# Properties predicted by machine learning

crystal	symmetry	method	remark	result
film of Cu(001) on Sr-terminated orthorhombic perovskite-structured SrSnO<sub>3</sub>(010)	-	ML-r²SCAN+rVV10	this method failed a lab check	W<sub>sep</sub> 0.89 J/m^2
trigonal NiGa<sub>3</sub>Mn<sub>3</sub>K<sub>3</sub>F<sub>20</sub>	P312	ML-r²SCAN+U	-	predicted band gap 3.80 eV
monoclinic Ir<sub>7</sub>GaSc<sub>8</sub>MgY<sub>7</sub>	C2/m	ML-r2SCAN meta-GGA	-	shear modulus 29.5 GPa
triclinic Cs<sub>2</sub>K<sub>3</sub>NaBr<sub>6</sub> (cesium potassium sodium bromide)	P-1	ML-r²SCAN+rVV10	-	hole effective mass m<sub>p</sub>* 5.3 m_0